Surrogate-model predictions

Within ML-predicted DFT-HSE06, the Mg$_{\mathrm{Si}}$-N$_{\mathrm{Si}}$ complex in 4H-carborundum (remark: shallow levels aren't counted) is found to have an ε(0/-1) − E$_v$ of 0.83 eV. The In$_{\mathrm{Sc}}$-La$_{\mathrm{Sc}}$ complex in bixbyite scandium sesquioxide was studied in ML-estimated DFT-HSE06 (remark: shallow levels aren't counted), where its ε(0/-2) − E$_v$ equals 5.38 eV. Ag on Mo's site next to Ba on Mo's site in 2H-MoS2 in P63/mmc was studied in estimated DFT-HSE06 (remark: shallow levels aren't counted), where its ε(-1/-2) − E$_v$ equals 0.85 eV. The Re$_{\mathrm{Ga}}$-N$_{\mathrm{i}}$ complex in hexagonal gallium mononitride was studied in estimated DFT-HSE06 (remark: shallow levels aren't counted), where its ε(0/-1) − E$_v$ equals 2.91 eV. Te on N's site next to interstitial Fe in wurtzite AlN in P63mc was studied in estimated DFT-HSE06 (remark: shallow levels aren't counted), where its ε(+2/+1) − E$_v$ equals 2.71 eV. S on O's site next to Sc on Hf's site in HfO2 in Pca21 was studied in surrogate DFT-HSE06 (remark: shallow levels aren't counted), where its ε(+7/+5) − E$_v$ equals 0.69 eV. The Al$_{\mathrm{Si}}$-N$_{\mathrm{O}}$ complex in α-quartz silicon(IV) oxide in P3$_2$21 was studied in ML-predicted DFT-HSE06 (remark: shallow levels aren't counted), where its ε(+1/0) − E$_v$ equals 1.7 eV. Within surrogate DFT-HSE06, the Cl$_{\mathrm{P}}$-Ga$_{\mathrm{P}}$ complex in ZB indium monophosphide (remark: shallow levels aren't counted) is found to have an ε(+1/0) − E$_v$ of 0.6 eV. B on Si's site next to Ga on N's site in β-Si3N4 in P63/m was studied in ML-estimated DFT-HSE06 (remark: shallow levels aren't counted), where its ε(0/-1) − E$_v$ equals 2.98 eV. Within ML-predicted DFT-HSE06, Ni on Ga's site next to a vacancy of Ga in β-Ga2O3 in C2/m (remark: shallow levels aren't counted) is found to have an ε(-2/-3) − E$_v$ of 2.35 eV. B on Zn's site next to Si on O's site in wurtzite ZnO was studied in surrogate DFT-HSE06 (remark: shallow levels aren't counted), where its ε(+3/+1) − E$_v$ equals 0.7 eV. Within ML-DFT-HSE06, a vacancy of Ga next to interstitial K in zinc-blende GaAs in F-43m (remark: shallow levels aren't counted) is found to have an ε(-1/-2) − E$_v$ of 0.19 eV. Within ML-estimated DFT-HSE06, In on Si's site next to Pd on Si's site in diamond cubic Si in Fd-3m (remark: shallow levels aren't counted) is found to have an ε(0/-1) − E$_v$ of 0.76 eV. Y on Hf's site next to interstitial Cu in HfZrO4 in Pc (an ordered alloy) was studied in ML-DFT-HSE06 (remark: shallow levels aren't counted), where its ε(+2/+1) − E$_v$ equals 0.67 eV. The oxygen self-interstitial next to vanadium in an interstitial position in alpha-aluminum(III) oxide was studied in ML-predicted DFT-HSE06 (remark: shallow levels aren't counted), where its ε(+3/+2) − E$_v$ equals 2.1 eV. Within estimated DFT-HSE06, the Nb$_{\mathrm{Zn}}$-Zn$_{\mathrm{Ga}}$ complex in monoclinic indium gallium zinc oxide (InGaZnO$_4$) in P2/m (an ordered alloy) (remark: shallow levels aren't counted) is found to have an ε(+2/+1) − E$_v$ of 2.49 eV. The C$_{\mathrm{Mg}}$-Mg$_{\mathrm{i}}$ complex in rock salt magnesium monoxide was studied in surrogate DFT-HSE06 (remark: shallow levels aren't counted), where its ε(-2/-3) − E$_v$ equals 6.37 eV. Within estimated DFT-HSE06, the Ag$_{\mathrm{Y}}$-Hf$_{\mathrm{Y}}$ complex in cubic yttrium sesquioxide in Ia-3 (remark: shallow levels aren't counted) is found to have an ε(-1/-2) − E$_v$ of 5.59 eV.